A fitted model's guesses for materials that may not exist (not calculations)

1. Sc3Cu3As2S2 in C2/m: ML-r2SCAN+rVV10 modulus of rigidity (G) 56 GPa
2. CaPbMgI6 in Cm: ML-r2SCAN+rVV10 effective mass (holes) 1.33 mₑ
3. P in Cmce, dilute B solute on P's site: ML-r2SCAN+rVV10 solution enthalpy referenced to the pure solute element 0.88 eV
4. β-AlIn0.5Ga0.5O3/β-Al0.5In0.25Ga1.25O3 interface on a (−201) β-Al1.25In0.5Ga0.25O3 substrate: an ML model of a dielectric-dependent hybrid with spin–orbit coupling (remark: this method failed a lab check) valence band offset of the first layer with respect to the second layer 0.05 eV
5. Ca3NpCd9As6N4 in P1: ML-r²SCAN B_0 67 GPa
6. GaIn3 in Pm-3m, (111) surface: ML-r²SCAN specific surface energy 0.32 J m-2
7. amorphous InMgGaOx (In:Mg:Ga = 64:28:8): ML-r2SCAN+rVV10 (remark: a learned potential made the glass) elastic modulus (E) 114 GPa
8. IrSCl bilayer: ML-r2SCAN+rVV10 (remark: this method failed a lab check) W_sep 0.289 J m-2
9. LaGa2/AlP(001): ML-r2SCAN with HSE06 band edges (remark: this method failed a lab check) n-type SBH 0.39 eV
10. Fm-3m Au(100)/R-3c TeO3(0001) interface: ML-r2SCAN+rVV10 (remark: this method failed a lab check) ideal work of separation 1.87 J m-2
11. La12Ni6Zn in Im-3: ML-r²SCAN estimated VBM–CBM gap 0.00 eV
12. La2PdInAl2 in Pmc21: ML-r²SCAN ħω_p 2.38 eV
13. LaVOTe in P4/nmm: ML-r²SCAN electronic dielectric constant 10.2
14. Hf5Ge3 in P6_3/mcm, (11-22) face: ML-r2SCAN+rVV10 vacuum work function 3.90 eV
15. Fd-3m Pd13Te3(110) on P4/nmm PaAs2(001): ML-r2SCAN+rVV10 (remark: this method failed a lab check) ideal work of separation 2.45 J m-2
16. amorphous HfO2 covered by crystalline Ti3VC4: ML-r²SCAN (remark: a learned potential made the glass; this method failed a lab check) eWF 4.53 eV
17. Ni5Ag in P4/mmm: ML-r²SCAN modulus of rigidity (G) 75 GPa
18. INiAl4 in Immm: ML-r²SCAN ħω_p 4.06 eV
19. CoAl/ZnS(001): ML-r2SCAN with HSE06 band edges (remark: this method failed a lab check) n-type SBH 1.11 eV
20. fcc Rh, single iron impurity atom: ML-r²SCAN solution enthalpy referenced to the pure solute element -0.39 eV
21. amorphous Ga–Ge–Sb (31 at.% Ga, 27 at.% Ge and 42 at.% Sb): ML-r2SCAN with HSE06's shift (remark: a learned potential made the glass; this method failed a lab check) estimated Tauc bandgap E_g 0.41 eV
22. Sr3LaRhO6 in R-3c, paired Sr-on-La and La-on-Sr antisites, charge: 0: ML-r²SCAN antisite pair formation energy (nearby sites) 0.87 eV
23. InSb/AlAsSb (50% Sb) interface on a (001) GaSb substrate: ML-HSE06 with spin–orbit coupling (remark: this method failed a lab check) valence band offset of the first layer with respect to the second layer 0.89 eV
24. O impurity in Ag at T = 550 K: ML-r²SCAN Gibbs energy of GB segregation -0.37 eV